Estimated by a model fitted to DFT

## I41/amd Sn (110) deposited on C2/m Ga4GeO8 (20-1)
ML-estimated r2SCAN+rVV10 results
remark: this method failed a lab check: work of separation
work of separation W_sep: 0.63 J/m^2

## P6/mmm ScB2 (10-11) deposited on P-4m2 InGaSb2 (112) [zincblende (110)]
ML-estimated r2SCAN+rVV10 results
remark: this method failed a lab check: work of separation
work of separation W_sep: 1.57 J/m^2

## Pnna BiTaO4 (010) deposited on Fd-3m Mg2GeO4 (111)
ML-estimated r2SCAN+rVV10 results
work of separation W_sep: 1.97 J/m^2

## P4/nmm ZrSiS (001) deposited on P-421c Pd4Se (001)
ML-estimated r2SCAN+rVV10 results
work of separation W_sep: 1.93 J/m^2

## Pm-3m ThTe (110) deposited on P4/mmm PdHg (110)
ML-estimated r2SCAN+rVV10 results
work of separation W_sep: 1.88 J/m^2

## Pnma PtSi(011) on P-3m1 BaMg2As2(10-11)
ML-estimated r2SCAN+rVV10 results
remark: this method failed a lab check: work of separation
work of separation W_sep: 1.29 J/m^2

## P63/mmc C(0001) on Pm-3n Cr3Si(111)
ML-estimated r2SCAN+rVV10 results
work of separation W_sep: 1.19 J/m^2

## Fm-3m ThN (100) deposited on P63/mmc Re (10-11)
ML-estimated r2SCAN+rVV10 results
work of separation W_sep: 2.98 J/m^2

## Cmcm ZrSi (010) deposited on Pm-3m BaMoO3 (100)
ML-estimated r2SCAN+rVV10 results
work of separation W_sep: 1.83 J/m^2

## Fdd2 Au2O3 (100) deposited on Fm-3m CaF2 (111)
ML-estimated r2SCAN+rVV10 results
work of separation W_sep: 0.42 J/m^2

## Pm-3m HfIr3(100) on P-4m2 AlInP2(112) [zincblende (110)]
ML-estimated r2SCAN+rVV10 results
remark: this method failed a lab check: work of separation
work of separation W_sep: 4 J/m^2

## F-43m BP (111)A deposited on Pmc21 AlInN2 (010) [wurtzite (10-10)]
ML-estimated r2SCAN+rVV10 results
work of separation W_sep: 3.36 J/m^2

## Pm-3m YbIn (100) deposited on Fm-3m Xe (100)
ML-estimated r2SCAN+rVV10 results
remark: this method failed a lab check: work of separation
work of separation W_sep: 0.19 J/m^2

## Fm-3m Co2MnSi (211) deposited on Fm-3m Ca (100)
ML-estimated r2SCAN+rVV10 results
work of separation W_sep: 2.47 J/m^2

## R-3m RbDyO2 (10-14) deposited on Immm RbO (011)
ML-estimated r2SCAN+rVV10 results
work of separation W_sep: 0.36 J/m^2

## Pnma Ir2Si (001) deposited on P21/c NdPO4 (010)
ML-estimated r2SCAN+rVV10 results
remark: this method failed a lab check: work of separation
work of separation W_sep: 0.83 J/m^2

## I41/amd WB (001) deposited on Pnnm CuSe2 (101)
ML-estimated r2SCAN+rVV10 results
work of separation W_sep: 1.94 J/m^2

## P63/mmc Hf (10-10) deposited on R-3 MgTiO3 (01-12)
ML-estimated r2SCAN+rVV10 results
remark: this method failed a lab check: work of separation
work of separation W_sep: 2.59 J/m^2

## F-43m AlAs (111)A deposited on R-3m LiRhO2 (0001)
ML-estimated r2SCAN+rVV10 results
work of separation W_sep: 0.5 J/m^2

## Ga (010) deposited on ZnF2 (110)
ML-estimated r2SCAN+rVV10 results
remark: this method failed a lab check: a work of adhesion's change between two substrates
work of separation W_sep: 0.64 J/m^2

## Pm-3m YPt3(111) on P63/mmc Ti2AlN(0001)
ML-estimated r2SCAN+rVV10 results
work of separation W_sep: 5.2 J/m^2

## Cmcm ScGe (001) deposited on Fm-3m Ni (110)
ML-estimated r2SCAN+rVV10 results
work of separation W_sep: 3.32 J/m^2

## Pm-3m FeNi3 (110) deposited on P63/mmc Pt2Si3 (0001)
ML-estimated r2SCAN+rVV10 results
work of separation W_sep: 4.37 J/m^2

## Pm-3m CsAu (110) deposited on P-3m1 Ba3MgNb2O9 (11-20)
ML-estimated r2SCAN+rVV10 results
work of separation W_sep: 0.8 J/m^2

## Pm-3m AuZn(110) on I4/mmm MoSi2(110)
ML-estimated r2SCAN+rVV10 results
work of separation W_sep: 2.59 J/m^2

## Ccce AuSn4 (010) deposited on P4/nmm LaOCl (001)
ML-estimated r2SCAN+rVV10 results
remark: this method failed a lab check: work of separation
work of separation W_sep: 0.25 J/m^2

## Pnma Cs2S(101) on Pna21 MgGeN2(100)
ML-estimated r2SCAN+rVV10 results
work of separation W_sep: 0.82 J/m^2

## R-3m KPrO2(10-14) on Fm-3m Na2O(110)
ML-estimated r2SCAN+rVV10 results
work of separation W_sep: 0.84 J/m^2

## Pnma IrSi (011) deposited on P63/mmc Tc (10-10)
ML-estimated r2SCAN+rVV10 results
work of separation W_sep: 4.04 J/m^2

## P-1 HfZrO4 (110) [baddeleyite (110)] deposited on P212121 BaSiO3 (001)
ML-estimated r2SCAN+rVV10 results
work of separation W_sep: 1.34 J/m^2

## Tl (0001) deposited on Ta-terminated TaB2 (0001)
ML-estimated r2SCAN+rVV10 results
remark: this method has passed no lab check, and failed one on pairs that react
work of separation W_sep: 2.25 J/m^2

## Y (0001) deposited on HfSiO4 (100)
ML-estimated r2SCAN+rVV10 results
remark: this method failed a lab check: a work of adhesion's change between two substrates
work of separation W_sep: 1.76 J/m^2